At the ML-r²SCAN+rVV10 level, a-C0.96Si0.04 (mass density 2.472 g cm⁻³) (remark: a learned potential made the glass) shows a Young's modulus of 322 GPa.
According to ML-r²SCAN+rVV10, a-Y0.68Ga0.21Ba0.11O1.445 (remark: a learned potential made the glass) has a Young's modulus of 96 GPa.